{"compound": "In0.8125Ga0.1875As0.6875P0.3125/GaAs0.0625Sb0.9375 on ZnTe(110)", "method": "ML-HSE06 + spin-orbit coupling", "remark": "this method failed a lab check", "valence band offset ΔEv (positive if lower in the second layer) [eV]": -0.6}
{"compound": "interface of Si1−xGex (x = 0.71875) with Ge1−xSnx (x = 0.09375) (substrate: Si(001))", "method": "ML-HSE06 + spin-orbit coupling", "remark": "this method failed a lab check", "valence band offset ΔEv (positive if lower in the second layer) [eV]": -0.5}
{"compound": "interface of Al0.1875Ga0.8125As0.625P0.375 with InxAl1−xP (x = 0.6875) (substrate: AlAs0.25P0.75(001))", "method": "ML-HSE06 + spin-orbit coupling", "remark": "this method failed a lab check", "valence band offset ΔEv (positive if lower in the second layer) [eV]": 0.2}
{"compound": "interface of Si0.15625Ge0.75Sn0.09375 with Ge (substrate: GaAs(110))", "method": "ML-HSE06 + spin-orbit coupling", "remark": "this method failed a lab check", "valence band offset ΔEv (positive if lower in the second layer) [eV]": 0.0}
{"compound": "interface of InxGa1−xAs (x = 0.375) with In0.0625Al0.8125Ga0.125As (substrate: GaAs(001))", "method": "ML-HSE06 + spin-orbit coupling", "remark": "this method failed a lab check", "valence band offset ΔEv (positive if lower in the second layer) [eV]": 0.6}
{"compound": "In0.875Al0.125As/Zn0.8125Cd0.1875S0.4375Te0.5625 on Al0.1875Ga0.8125Sb(001)", "method": "ML-HSE06 + spin-orbit coupling", "remark": "this method failed a lab check", "valence band offset ΔEv (positive if lower in the second layer) [eV]": 0.2}
{"compound": "interface of InxGa1−xAs (x = 0.375) with AlAs1−xPx (x = 0.4375) (substrate: GaAs(001))", "method": "ML-HSE06 + spin-orbit coupling", "remark": "this method failed a lab check", "valence band offset ΔEv (positive if lower in the second layer) [eV]": 0.9}
{"compound": "interface of InxGa1−xP (x = 0.5) with InxGa1−xP (x = 0.125) (substrate: In0.125Ga0.875P(001))", "method": "ML-HSE06 + spin-orbit coupling", "remark": "this method failed a lab check", "valence band offset ΔEv (positive if lower in the second layer) [eV]": 0.1}